Surrogate-model predictions

Q: What does ML-predicted HSE06 give for a native silicon interstitial complexed with a vanadium atom occupying a silicon lattice site in 4H-silicon carbide?
A: The pairing energy (vanadium(Si)^0 + Si(i)^2+ -> (vanadium(Si)–Si(i))^2+, positive = bound) is 1.42 eV.

Task: estimate the ML-HSE06 result for the nitrogen interstitial complexed with a lanthanum atom occupying a hafnium lattice site in monoclinic hafnium oxide (space group P21/c) (remark: shallow levels aren't counted).
Answer: E(1+/0) - E_VBM 2.13 eV